Read every value below as a machine-learned estimate of what the stated method would give, not as a calculation or measurement. Some random noise has been added.

The E_bind (neutral defects, energy released on pairing) obtained with surrogate HSE for the C–Cd complex (C_i–Cd_Ga) in CuAu-I ordered InGaAs2 (P-4m2, ordered alloy phase) is 0.64 eV.
Here the binding energy Eb for neutral pair from neutral constituents (energy cost of separating the pair) for a Na–Co defect pair (Na_In–Co_i) in InGaZnO4 (indium gallium zinc oxide) (No. 10, atomically ordered alloy) is given by surrogate HSE as 4.6 eV.
Turning to Se on O's site next to interstitial N in rutile GeO2 (P42/mnm), the surrogate HSE E$_{bind}$ (energy released on pairing) for neutral pair from neutral constituents amounts to 1.9 eV.
In the case of the V_Ga-Mo_i associate in GaP (gallium(III) phosphide), the binding energy (positive if they attract) (between neutral defects) from surrogate HSE is 4.5 eV.
In the surrogate HSE description of the (Cl_O–Hf_Mg) defect complex in MgO, the binding energy (neutral defects, > 0 is attractive) is -1.07 eV.
Density functional theory with surrogate HSE puts the complex binding energy for neutral pair from neutral constituents (positive means attraction) for the Na_La–F_i center in rhombohedral perovskite LaAlO3 at 0.88 eV.
At the surrogate HSE level, the complex binding energy for neutral defects (positive means attraction) for the Pd-N pair (Pd_Zr–N_O) in zircon-type ZrSiO₄ is 1.9 eV.
For Mo on Sn's site next to interstitial Cl in rutile SnO2 (P42/mnm), the binding energy (positive if they attract) (between neutral defects) at the surrogate HSE level of theory is 1.3 eV.
The binding energy E_b for neutral pair from neutral constituents (positive means attraction) for the (Bi_Hf–Br_O) defect complex in o-HfO2 (Pca2_1, #29), according to surrogate HSE, is 1.6 eV.
In this work, the binding energy of the complex (neutral defects, positive if bound) for manganese replacing tungsten neighboring the manganese interstitial in 2H-WS$_2$ (P6$_3$/mmc) at the surrogate HSE level is 1.8 eV.
Evaluating the binding energy (neutral pair from neutral constituents, positive if bound) for a nearest-neighbor As_Ti–Bi_Ti pair in anatase TiO2 with surrogate HSE gives 1.0 eV.
The entry for the Ni interstitial paired with a substitutional Ru impurity at the Ga site in wurtzite gallium nitride (P6$_3$mc, no. 186) records the surrogate HSE binding energy (positive if they attract) (between neutral defects) as 1.7 eV.
This section concerns an interstitial Ni atom neighboring Be-site Ta (Ni_{i}–Ta_{Be}) in bromellite (beryllia), whose binding energy (positive if they attract) (between neutral defects) in surrogate HSE is about 1.32 eV.
